## amorphous Zr15.5Ba13.6Hf8.7O62.1
ML-r²SCAN+rVV10 results
remark: a learned potential made the glass
density: 6.09 g/cm³

## amorphous Zr13.5Sn11.3Zn7.3Ga4.4O63.5
ML-r²SCAN+rVV10 results
remark: a learned potential made the glass
density: 5.84 g/cm³

## amorphous Zn35In27Ga25Sn13 oxide
ML-r²SCAN+rVV10 results
remark: a learned potential made the glass
density: 6.07 g/cm³

## amorphous Al10.2Hf10.2Ti8.3Lu7.6O63.7
ML-r²SCAN+rVV10 results
remark: a learned potential made the glass
density: 6.73 g/cm³

## amorphous germanium-arsenic-selenium (18 at.% Ge, 3 at.% As and 79 at.% Se)
ML-r²SCAN+rVV10 results
remark: a learned potential made the glass
density: 4.18 g/cm³

## amorphous Al18.3Si12.9Ba7.8O61
ML-r²SCAN+rVV10 results
remark: a learned potential made the glass
density: 3.33 g/cm³

## amorphous Zr23Te8.3Si2O66.7
ML-r²SCAN+rVV10 results
remark: a learned potential made the glass
density: 5.23 g/cm³

## amorphous 73.3SiO2-11.1B2O3-15.6SrO (mol%)
ML-r²SCAN+rVV10 results
remark: a learned potential made the glass
density: 2.56 g/cm³

## amorphous cobalt-aluminum-chromium-silicon (72 at.% Co, 12 at.% Al, 10 at.% Cr and 6 at.% Si)
ML-r2SCAN results
remark: a learned potential made the glass
density: 7.58 g/cm³

## amorphous Zn45.7B3.4O50.9
ML-r²SCAN+rVV10 results
remark: a learned potential made the glass
density: 5.30 g/cm³

## amorphous iron-yttrium-boron (48 at.% Fe, 22 at.% Y and 30 at.% B)
ML-r2SCAN results
remark: a learned potential made the glass
density: 5.83 g/cm³

## amorphous germanium-arsenic-selenium-sulfur (16 at.% Ge, 12 at.% As, 32 at.% Se and 40 at.% S)
ML-r²SCAN+rVV10 results
remark: a learned potential made the glass
density: 3.36 g/cm³